Surrogate-model predictions

Formula, Symmetry, System, Theory, "Binding energy E_b (neutral pair from neutral constituents, positive if bound) [eV]"
Si2N2O, "Cmc21, no. 36", tungsten replacing silicon neighboring a potassium interstitial, ML-HSE06, 2.2